Estimates for ideal, clean interfaces

| compound | theory | remark | work of separation [J/m²] |
|---|---|---|---|
| Ta₅B₆(010) (Cmmm) deposited on KBr(110) (Fm-3m) | estimated r²SCAN+rVV10 | this method failed a lab check: work of separation | 0.58 |
| MoN(10-10) (P6₃mc) deposited on Ta₂B(001) (I4/mcm) | estimated r²SCAN+rVV10 | - | 5.04 |
| BaO₂(001) (I4/mmm) deposited on YOF(0001) (R-3m) | estimated r²SCAN+rVV10 | - | 0.39 |
| PbZrO₃(001) (Pbam) deposited on CsF(100) (Fm-3m) | estimated r²SCAN+rVV10 | - | 1.59 |
| Na₃Sb(10-10) (P6₃/mmc) deposited on YAlO₃(110) (Pnma) | estimated r²SCAN+rVV10 | - | 1.06 |
| TaP(101) (I4₁md) deposited on NiAl(110) (Pm-3m) | estimated r²SCAN+rVV10 | - | 2.84 |
| W(100) (Im-3m) deposited on CuInO₂(01-12) (R-3m) | estimated r²SCAN+rVV10 | this method failed a lab check: work of separation | 2.86 |
| ScAl₃(100) (Pm-3m) deposited on GaAs(100) (F-43m) | estimated r²SCAN+rVV10 | this method failed a lab check: work of separation | 1.74 |
| P-6m2 MoP(10-10) on Pnma Co2Si(001) | estimated r²SCAN+rVV10 | - | 3.11 |
| As(0001) (R-3m) deposited on BaAgP(0001) (P6₃/mmc) | estimated r²SCAN+rVV10 | this method failed a lab check: work of separation | 0.58 |
| W(110) (Im-3m) deposited on Mg₂NF(001) (I4₁/amd) | estimated r²SCAN+rVV10 | this method failed a lab check: work of separation | 1.52 |
| CoSi(110) (P2₁3) deposited on Pd₃S(001) (Cmcm) | estimated r²SCAN+rVV10 | - | 3.12 |
| NbIr(101) (P4/mmm) deposited on PbF₂(111) (Fm-3m) | estimated r²SCAN+rVV10 | this method failed a lab check: work of separation | 1.4 |
| Sc₂O₂S(0001) (P6₃/mmc) deposited on InAs(110) (F-43m) | estimated r²SCAN+rVV10 | - | 0.31 |
| SrN₂O₆(110) (Pa-3) deposited on BeTe(110) (F-43m) | estimated r²SCAN+rVV10 | - | 0.41 |
| Gd₂BiO₂(001) (I4/mmm) deposited on TaB(111) (Cmcm) | estimated r²SCAN+rVV10 | - | 2.71 |